At the ML-DFT-r2SCAN level, HfSe (I41md) shows a total magnetic moment per atom of 0.000 μ_B/atom.